# Surrogate-model predictions for materials that may not exist (not first-principles results)

| Compound | Method | Remark | Band offset VBM(AlAs0.875P0.125) − VBM(GaAs) [eV] |
|---|---|---|---|
| interface of AlAsP (P content 12.5%) with GaAs on In0.75Ga0.25P(001) | ML-HSE06 + SOC | this method failed a lab check | -0.61 |